Task: estimate the ML-r²SCAN+U shifted to the HSE06 gap result for orthorhombic CaFeO6SbSr in Cmc21.
Answer: photon energy hν at the 10 per micron onset of direct absorption 4.3 eV

Q: What does ML-r²SCAN with HSE06's shift give for amorphous hafnium tantalum aluminum oxide (Ta/(Hf+Ta+Al) = 0.44, Al/(Hf+Ta+Al) = 0.12) (remark: a learned potential made the glass; this method failed a lab check)?
A: The refractive index at a wavelength of 633 nm is 2.06.